Q: What does an ML model of a dielectric-dependent hybrid with spin–orbit coupling give for β-AlIn0.5Ga0.5O3/β-AlGaO3 on β-Al0.5Ga1.5O3(010) (remark: this method failed a lab check)?
A: The electron barrier from the first layer into the second is 1.2 eV.

Q: What does an ML model of a dielectric-dependent hybrid with spin–orbit coupling give for the junction between β-Al0.75Ga1.25O3 and β-AlIn0.5Ga0.5O3, strained to β-Al0.5Ga1.5O3 (010) (remark: this method failed a lab check)?
A: The electron barrier from the first layer into the second is -0.8 eV.

Q: What does an ML model of a dielectric-dependent hybrid with spin–orbit coupling give for the junction between LaInO3 and Ba0.5Sr0.5HfO3, strained to BiLuO3 (001) (remark: this method failed a lab check)?
A: The electron barrier from the first layer into the second is 0.6 eV.

Q: What does an ML model of a dielectric-dependent hybrid with spin–orbit coupling give for the junction between SrHf0.75Sn0.25O3 and KTa0.5Nb0.5O3, strained to SrZr0.75Ti0.25O3 (001) (remark: this method failed a lab check)?
A: The electron barrier from the first layer into the second is -2.9 eV.

Q: What does an ML model of a dielectric-dependent hybrid with spin–orbit coupling give for the junction between NaTa0.5Sb0.5O3 and NaSbO3, strained to NdScO3 (001) (remark: this method failed a lab check)?
A: The electron barrier from the first layer into the second is -2.0 eV.

Task: estimate the ML model of a dielectric-dependent hybrid with spin–orbit coupling result for β-Al1.5Ga0.5O3/β-Al0.75Ga1.25O3 on β-Al0.5In0.25Ga1.25O3(010) (remark: this method failed a lab check).
Answer: electron barrier from the first layer into the second -0.7 eV

Task: estimate the ML model of a dielectric-dependent hybrid with spin–orbit coupling result for the junction between KTa0.25Nb0.75O3 and PbHf0.75Sn0.25O3, strained to PbHfO3 (001) (remark: this method failed a lab check).
Answer: electron barrier from the first layer into the second 1.1 eV

Task: estimate the ML model of a dielectric-dependent hybrid with spin–orbit coupling result for the junction between La0.5Bi0.5Al0.5Lu0.5O3 and Ca0.5Pb0.5SnO3, strained to SrTiO3 (001) (remark: this method failed a lab check).
Answer: electron barrier from the first layer into the second -0.3 eV

Q: What does an ML model of a dielectric-dependent hybrid with spin–orbit coupling give for the junction between CaSn0.5Ge0.5O3 and PbTiO3, strained to LSAT (001) (remark: this method failed a lab check)?
A: The electron barrier from the first layer into the second is -0.7 eV.

Task: estimate the ML model of a dielectric-dependent hybrid with spin–orbit coupling result for SrHfO3/LaScO3 on BiScO3(001) (remark: this method failed a lab check).
Answer: electron barrier from the first layer into the second 0.3 eV

Task: estimate the ML model of a dielectric-dependent hybrid with spin–orbit coupling result for the junction between SrHf0.75Ti0.25O3 and Ba0.5Sr0.5HfO3, strained to KTaO3 (001) (remark: this method failed a lab check).
Answer: electron barrier from the first layer into the second 0.9 eV

Q: What does an ML model of a dielectric-dependent hybrid with spin–orbit coupling give for the junction between LaAl0.25Y0.75O3 and YInO3, strained to BaSn0.5Ti0.5O3 (001) (remark: this method failed a lab check)?
A: The electron barrier from the first layer into the second is -1.9 eV.